Machine-learning estimates, not calculations

Crystal; Method; Remark; Work of separation [J/m²]
Fm-3m MgO(100) on I4/mmm Cs2HgO2(001); ML-predicted r²SCAN+rVV10; -; 0.3
P6_3/mmc TiSe(10-10)/Fd-3m LuIr2(110) interface; ML-predicted r²SCAN+rVV10; -; 2.84
Ta(110)/SrO-terminated cubic perovskite-type SrTiO3(001) stack; ML-predicted r²SCAN+rVV10; this method failed a lab check: a work of adhesion's change between two substrates; 1.63
Fm-3m LaN(100) on Fd-3m Si(100); ML-predicted r²SCAN+rVV10; -; 3.47
Fm-3m NiO(100) on Cmcm Sr3Sn2O7(100); ML-predicted r²SCAN+rVV10; -; 1.11
Fd-3m YNi2(110)/Pm-3m ZrIr3(100) interface; ML-predicted r²SCAN+rVV10; -; 4.87
C2/m CoGe(100)/R-3 SbI3(10-11) interface; ML-predicted r²SCAN+rVV10; this method failed a lab check: work of separation; 0.93
K(110)/TaN(10−10) (tungsten carbide type) stack; ML-predicted r²SCAN+rVV10; this method has passed no lab check, and failed one on pairs that react; 1.19
Fd-3m ZrW2(100)/Pbam Y4C5(010) interface; ML-predicted r²SCAN+rVV10; -; 3.68
Cmcm HfSi2(010) on I-4 Cu2ZnGeTe4(001); ML-predicted r²SCAN+rVV10; this method failed a lab check: work of separation; 2.1
P4_132 Nb3Al2C(110)/Fd-3m Gd2Sn2O7(110) interface; ML-predicted r²SCAN+rVV10; this method failed a lab check: work of separation; 2.22
Pnma Ni2Ge(100) on P21/m HfSe3(101); ML-predicted r²SCAN+rVV10; this method failed a lab check: work of separation; 1.26
P3_121 GeO2(10-11)/Pmmn CrSBr(001) interface; ML-predicted r²SCAN+rVV10; -; 0.25
Pnma Fe3C(110) on Pnnm FeAs2(010); ML-predicted r²SCAN+rVV10; this method failed a lab check: work of separation; 2.06
P6/mmm ScB2(0001)/I4/mcm CoSn2(101) interface; ML-predicted r²SCAN+rVV10; -; 2.71
P4/nmm HfSiS(001)/Pnma Ba3GeO(010) interface; ML-predicted r²SCAN+rVV10; this method failed a lab check: work of separation; 0.78
Pmn2_1 Cu2ZnSiS4(110)/P6_3mc AlN(10-10) interface; ML-predicted r²SCAN+rVV10; -; 0.95
Fm-3m LaMg3(110)/Pnnm CaCl2(010) interface; ML-predicted r²SCAN+rVV10; this method failed a lab check: work of separation; 0.42
P6_3/mmc Ti2GaN(10-10)/P6_3/mmc AuSn(10-11) interface; ML-predicted r²SCAN+rVV10; -; 1.68
P4_2/mnm TiO2(110)/R-3m TlBiS2(0001) interface; ML-predicted r²SCAN+rVV10; -; 0.26
P4/mmm MnPt(110)/P6_3/mmc TaS2(0001) interface; ML-predicted r²SCAN+rVV10; -; 1.65
Immm Nb3B4(001) on P42/mnm TiO2(100); ML-predicted r²SCAN+rVV10; this method failed a lab check: work of separation; 2.25
Co(0001)/SnO2-terminated cubic perovskite-type BaSnO3(001) stack; ML-predicted r²SCAN+rVV10; this method failed a lab check: a work of adhesion's change between two substrates; 1.96
I4/mcm Co2B(101)/Fm-3m Mg2Sn(111) interface; ML-predicted r²SCAN+rVV10; this method failed a lab check: work of separation; 1.75